Surrogate-model predictions

wurtzite AlN (P6$_3$mc), nearest-neighbor Ga$_{N}$–Al$_{N}$ pair | ML-estimated HSE06 (remark: shallow levels aren't counted) | (+4/+5) charge transition level above the VBM: 0.15 eV
4H-SiC, defect pair of vanadium incorporated on the Si sublattice and Sb incorporated on the C sublattice | ML-HSE06 (remark: shallow levels aren't counted) | (+1/+2) charge transition level above the VBM: 0.78 eV